At the ML-HSE level, amorphous Mg80Sr20 oxynitride with 36% N (remark: a learned potential made the glass) shows an estimated band gap including tail states of 2.66 eV.
According to ML-r²SCAN, non-crystalline Si0.63Mg0.13Y0.13Sc0.11Ox (remark: a learned potential made the glass) has an estimated band gap including tail states of 4.52 eV.
At the ML-r²SCAN level, non-crystalline SiAlMgOx (Si:Al:Mg = 83:9:8) (remark: a learned potential made the glass) shows an estimated band gap including tail states of 4.84 eV.
According to ML-r²SCAN+D3, non-crystalline Ga–Si–As–O (14 at.% Ga, 27 at.% Si, 4 at.% As and 55 at.% O) (remark: a learned potential made the glass) has an estimated gap without tail states of 3.57 eV.
At the ML-r²SCAN+D3 level, amorphous Si17Te24Sb4S55 (remark: a learned potential made the glass) shows an estimated gap without tail states of 1.65 eV.
According to ML-HSE, non-crystalline Ge–Si–As–Te–Se (18 at.% Ge, 24 at.% Si, 11 at.% As, 41 at.% Te and 6 at.% Se) (remark: a learned potential made the glass) has an estimated gap without tail states of 1.57 eV.
According to ML-HSE, amorphous Ge8Ga5Te87 (remark: a learned potential made the glass) has an estimated gap without tail states of 1.18 eV.
At the ML-r²SCAN level, non-crystalline La0.74Si0.15Ti0.11Ox (remark: a learned potential made the glass) shows an estimated band gap including tail states of 3.82 eV.
According to ML-r²SCAN, non-crystalline Si-Al-La-O-N (cation ratio Si:Al:La = 65:19:16, N/(N+O) = 0.39) (remark: a learned potential made the glass) has an estimated band gap including tail states of 3.23 eV.
At the ML-HSE level, amorphous As34Ga14Si6Te42Se4 (remark: a learned potential made the glass) shows an estimated gap without tail states of 1.54 eV.
At the ML-r²SCAN+D3 level, amorphous As19Ga17Ge7S57 (remark: a learned potential made the glass) shows an estimated gap without tail states of 1.97 eV.
According to ML-HSE, non-crystalline Ge-Mg-O-N (cation ratio Ge:Mg = 75:25, N/(N+O) = 0.39) (remark: a learned potential made the glass) has an estimated band gap including tail states of 3.48 eV.